Surrogate-model predictions

With ML-r2SCAN+rVV10, we obtain for the Fe3C (010) [Pnma]/TiSe (10-10) [P63/mmc] interface a work of separation of 2.44 J/m^2. Calculations on the PrN (100) [Fm-3m]/Bi2TeO6 (010) [Cmce] interface with ML-r2SCAN+rVV10 yield a work of separation of 2.25 J/m^2. With ML-r2SCAN+rVV10, we obtain for the TiB2 (0001) [P6/mmm]/Cr3C (010) [Pnma] interface a work of separation of 6.86 J/m^2. With ML-r2SCAN+rVV10, we obtain for the TbPO4 (110) [I41/amd]/SnSe2 (0001) [P-3m1] interface a work of separation of 0.22 J/m^2. With ML-r2SCAN+rVV10, we obtain for the Pt (100) [Fm-3m]/Co2MnSi (211) [Fm-3m] interface a work of separation of 4.63 J/m^2. Calculations on P-3m1 Sc2C(0001) on P-6m2 WC(10-10) with ML-r2SCAN+rVV10 yield a work of separation of 4.65 J/m^2. Calculations on a RuAl (110) coating on Nb-ended 211 MAX-type Nb2AlC (0001) with ML-r2SCAN+rVV10 (remark: this method has passed no lab check, and failed one on pairs that react) yield a work of separation of 5.15 J/m^2. Calculations on the NiTe2 (0001) [P-3m1]/Pb3O4 (100) [Pbam] interface with ML-r2SCAN+rVV10 (remark: this method failed a lab check: work of separation) yield a work of separation of 0.4 J/m^2. With ML-r2SCAN+rVV10, we obtain for the Pt3Ge2 (100) [Pnma]/YF3 (101) [Pnma] interface (remark: this method failed a lab check: work of separation) a work of separation of 0.47 J/m^2. With ML-r2SCAN+rVV10, we obtain for Fm-3m Ni(111) on R-3m CaCN2(01-12) (remark: this method failed a lab check: work of separation) a work of separation of 0.95 J/m^2. With ML-r2SCAN+rVV10, we obtain for Pm-3m SrTiO3(100) on P42/mnm MnO2(101) a work of separation of 1.37 J/m^2. Calculations on P4/mmm NbIr(110) on Pnma PdGe(101) with ML-r2SCAN+rVV10 yield a work of separation of 3.52 J/m^2. Calculations on the Bi2Ru2O7 (100) [Fd-3m]/SrAg5 (11-21) [P6/mmm] interface with ML-r2SCAN+rVV10 yield a work of separation of 1.94 J/m^2. With ML-r2SCAN+rVV10, we obtain for the HoTe (100) [Fm-3m]/TlInTe2 (110) [I4/mcm] interface (remark: this method failed a lab check: work of separation) a work of separation of 0.71 J/m^2. Calculations on the CoSi2 (110) [Fm-3m]/LaSn3 (110) [Pm-3m] interface with ML-r2SCAN+rVV10 yield a work of separation of 1.96 J/m^2. With ML-r2SCAN+rVV10, we obtain for a Sc (0001) coating on TiAl-ended antiperovskite-type Ti3AlC (111) (remark: this method has passed no lab check, and failed one on pairs that react) a work of separation of 3.31 J/m^2. Calculations on the HfW2 (110) [Fd-3m]/TaN (10-11) [P-62m] interface with ML-r2SCAN+rVV10 yield a work of separation of 4.13 J/m^2. With ML-r2SCAN+rVV10, we obtain for the CaO2H2 (0001) [P-3m1]/Zn2SnO4 (101) [Imma] [spinel (111)] interface a work of separation of 1.01 J/m^2. With ML-r2SCAN+rVV10, we obtain for the Nb (110) [Im-3m]/LaGaO3 (001) [Pnma] interface (remark: this method failed a lab check: work of separation) a work of separation of 2.72 J/m^2. With ML-r2SCAN+rVV10, we obtain for Sr(111) on V2O5(001) (shcherbinaite structure) (remark: this method failed a lab check: a work of adhesion's change between two substrates) a work of separation of 3.15 J/m^2. Calculations on the LaZn5 (10-10) [P6/mmm]/As (0001) [R-3m] interface with ML-r2SCAN+rVV10 yield a work of separation of 1.4 J/m^2. With ML-r2SCAN+rVV10, we obtain for the Zr (10-11) [P63/mmc]/TmAu (100) [Pm-3m] interface a work of separation of 3.17 J/m^2. Calculations on the TbHg (100) [Pm-3m]/Ag (100) [Fm-3m] interface with ML-r2SCAN+rVV10 yield a work of separation of 2.31 J/m^2. With ML-r2SCAN+rVV10, we obtain for Fm-3m YSb(100) on Im-3m W(100) a work of separation of 3.57 J/m^2.